orthorhombic Ag₂SiSe₂O in Cmc2₁ by ML-GW (G0W0@HSE06) -> estimated band gap 2.18 eV
tetragonal Al₂Zn₂CoGeRh₂ in P4/nmm by ML-r2SCAN meta-GGA -> plasma frequency 4.44 eV
Ti in P63/mmc, dilute Ag solute by ML-r2SCAN meta-GGA -> heat of solution from its element 0.43 eV
monoclinic Ba₂Mg₂ZnSbN₂ in Cm, (010) face by ML-r2SCAN meta-GGA -> work function 2.81 eV